Machine-learning estimates, not calculations

α-Al2O3 in R-3c, P on O's site next to interstitial Mn by estimated HSE06 => reaction energy gain for P_O(+2) + Mn_i(+2) → P_O–Mn_i(+4) 0.26 eV